Properties predicted by machine learning for real and hypothetical materials

[ML-r2SCAN] Sc8MoB12O3 [P-3m1], (0001) surface: adsorption energy of H by r2SCAN = -1.2 eV
[ML-r2SCAN+rVV10] CsPbF₃ (110) [Pm-3m]/Xe (110) [Fm-3m] (remark: this method failed a lab check): work of separation = 0.2 J/m²
[ML-r2SCAN+U+rVV10 and HSE06] monoclinic ClH₄AlO(ReO₄)·H₂O [P2₁, #4]: electronic permittivity = 2.7
[ML-r2SCAN] Mg3Al on amorphous Al2O3 (remark: a learned potential made the glass): unrelaxed work of separation = 1.6 J/m²